Compound; Symmetry; Method; F_vib(200 K) [meV/atom]
SrHgSnSe4; Ama2, no. 40; ML-r2SCAN+rVV10; -17
Cu2HgSnS4; I-42m, no. 121; ML-r2SCAN meta-GGA; 5
Y2ThGe4Si8O4; R-3m, no. 166; ML-r2SCAN+U; 40
NiPdGe; P4/nmm; ML-r2SCAN meta-GGA; 9
NiTe3S8; P1, no. 1; ML-r2SCAN+U; 10
MgZrNb2O8; P2, no. 3; ML-r2SCAN meta-GGA; 62
Ti4Co7Si6; Im-3m, no. 229; ML-r2SCAN meta-GGA; 39
Zn3TeSe2; Cc, no. 9; ML-r2SCAN meta-GGA; -2
B7H30C14N2; P2_1/m, no. 11; ML-r2SCAN meta-GGA; 201
Cd6Sn5As12; I-43m, no. 217; ML-r2SCAN+rVV10; -8
RbCrBr3; C2/c, no. 15; ML-r2SCAN+U+rVV10; -23
Ni7Ge(BO3)6; R-3, no. 148; ML-r2SCAN meta-GGA; 93
Co20Al3Ti6; Fm-3m; ML-r2SCAN meta-GGA; 26
Nb5GeCo2; I4/mcm, no. 140; ML-r2SCAN meta-GGA; 14
Ba2TiS4; Pnma, no. 62; ML-r2SCAN+rVV10; 4
TlIn2CuSe4; Cmcm, no. 63; ML-r2SCAN+rVV10; -19
MgHf4(AsO4)6; R-3; ML-r2SCAN meta-GGA; 63
Ca3Te2S; I4/mmm, no. 139; ML-r2SCAN+rVV10; 0
BeZrSiO5; Cc, no. 9; ML-r2SCAN meta-GGA; 86
LuLa5O8(OH)2; P-6m2, no. 187; ML-r2SCAN meta-GGA; 59
La2PbO4(CO3); Immm, no. 71; ML-r2SCAN meta-GGA; 57
VSi4; Pnnm, no. 58; ML-r2SCAN meta-GGA; 46
TeGeSe4; P2/m, no. 10; ML-r2SCAN+rVV10; -8
Sr6Hf2ZrTi3N12; P-1, no. 2; ML-r2SCAN meta-GGA; 46